Output of a DFT surrogate for real and hypothetical materials.

ML-r²SCAN run on ordered Sr₁.₅Ba₃.₅Ga₂ [#115] finished: electrical resistivity at 300 K = 208 μΩ·cm
ML-HSE run on gadolinium lutetium tantalum oxide Gd₇LuTa₈O₃₂ [#5] finished: estimated E_gap = 5.84 eV
ML-r2SCAN+rVV10 run on Nb₂O₅(111) (B-type pentoxide type) covered by Ag(001) (remark: this method failed a lab check) finished: work of interfacial separation per unit area = 0.71 J/m2
ML-r2SCAN+U run on chromium tin rhodium oxide CrSnRhO₆ [#163] finished: shear elastic modulus = 101 GPa
ML-r2SCAN+rVV10 run on AlF₃(011̄2) (rhombohedral trifluoride type) covered by K(110) (remark: this method failed a lab check) finished: work of interfacial separation per unit area = 0.70 J/m2
ML-r2SCAN with hybrid band edges run on amorphous Al0.5Si0.5O0.39N0.91 on Si3Ge (remark: a learned potential made the glass; this method failed a lab check) finished: conduction-band offset ΔEc (barrier for electrons) = 1.76 eV
ML-r2SCAN with HSE06's shift run on melt-quenched amorphous In-Se-Ge (32 at.% Se and 25 at.% Ge, balance In) (remark: a learned potential made the glass; this method failed a lab check) finished: estimated optical band gap (Tauc) = 0.37 eV
ML-r²SCAN run on ZrPt3 on Ga2AsSb(110) finished: interfacial energy γ = 0.68 J/m2
ML-r2SCAN+rVV10 run on melt-quenched amorphous aluminum tellurium hafnium titanium oxide (Al₀.₇₆Te₀.₁₄Hf₀.₀₅Ti₀.₀₅O₁.₆₂) (remark: a learned potential made the glass) finished: formation energy relative to the pure elements = -2.94 eV atom⁻¹
ML-r2SCAN+rVV10 run on sodium yttrium scandium sulfide Na₃Y₂ScS₆ [#12], (311̄) facet finished: surface energy σ = 0.61 J/m2
ML-r2SCAN+rVV10 with HSE06 band edges run on P3121 Te(10-10) on Pnma CaSnO3(010) finished: VBM of Te relative to CaSnO₃ = 2.73 eV
ML-r2SCANh run on magnesium beryllium selenide Mg₃BeSe₄ [#31] finished: optical permittivity ε_opt = 4.46
ML-r2SCAN and r2SCAN+rVV10 run on ordered Mg₀.₅Cd₀.₅S₀.₂₅Se₀.₇₅ [#5] finished: static dielectric constant ε0 = 7.9
ML-r2SCAN and r2SCAN+rVV10 run on PH₄Al(CO₃)(OH)₂ [#62] finished: optical permittivity ε_opt = 2.44
ML-r²SCAN run on mercury gallium telluride HgGa₂Te₂ [#187] finished: mh* = 0.37 m_e
ML-r2SCAN+rVV10 run on BrSbF₆ [#2] finished: shear elastic modulus = 8.5 GPa
ML-r²SCAN run on Zr₆La₃ON₂ [#12] finished: shear elastic modulus = 47.9 GPa
ML-r2SCAN+rVV10 run on bilayer SnBr4O12 (remark: this method failed a lab check) finished: separation work = 0.456 J/m2
ML-r2SCAN with HSE06 band edges run on InGeAsS [#160], H interstitial (Hᵢ), at the chemical potential limit most favorable to the defect (remark: further charges may be stable) finished: defect formation energy with EF halfway between the VBM and CBM = 1.47 eV
ML-r²SCAN run on calcium magnesium oxide [#123] finished: shear elastic modulus = 97 GPa
ML-r²SCAN run on TiIr3 on InGaP2(001) finished: interfacial energy γ = 0.41 J/m2
ML-r2SCAN with HSE06 band edges run on magnesium metagermanate [#63], Sc interstitial (Scᵢ), at the chemical potential limit most favorable to the defect (remark: further charges may be stable) finished: defect formation energy with EF halfway between the VBM and CBM = 4.53 eV
ML-r2SCAN with HSE06's shift run on melt-quenched amorphous indium hafnium tungsten oxide (Hf/(In+Hf+W) = 0.18, W/(In+Hf+W) = 0.17) (remark: a learned potential made the glass; this method failed a lab check) finished: estimated optical band gap (Tauc) = 3.52 eV
ML-r2SCAN+rVV10 with HSE06 band edges run on monolayer HfSe2 on Cu3Au(111) (remark: this method failed a lab check) finished: Schottky barrier to the conduction band = 0.19 eV
ML-r2SCAN+rVV10 with HSE06 band edges run on Fm-3m SrO(100) on C2/c NdB3O6(10-1) (remark: 4f levels left out) finished: VBM of SrO relative to NdB₃O₆ = 1.41 eV
ML-r²SCAN run on Sc-Mn-Pd compound Sc₂MnPd₉ [#123] finished: formation energy per atom = -0.69 eV atom⁻¹
ML-r2SCAN with HSE06's shift run on amorphous Sn51Se38Te11 (remark: a learned potential made the glass; this method failed a lab check) finished: estimated optical band gap (Tauc) = 0.58 eV
ML-r2SCAN+rVV10 run on cadmium palladium titanium oxide CdPdTi₂O₇ [#63] finished: formation energy per atom = -2.21 eV atom⁻¹
ML-r2SCAN and r2SCAN+rVV10 run on BaLaPSe [#160] finished: static dielectric constant ε0 = 20.5
ML-r2SCAN with HSE06 band edges run on VCoSi deposited on Si(111), with Ge segregated at the interface (remark: this method failed a lab check) finished: Schottky barrier to the conduction band = 0.52 eV
ML-r²SCAN run on Pb₃Co/amorphous HfO₂ interface (remark: a learned potential made the glass) finished: rigid work of separation = 0.24 J/m2
ML-r²SCAN run on Ti4Mn2Ge5 [Ibam] finished: estimated E_gap = 0.00 eV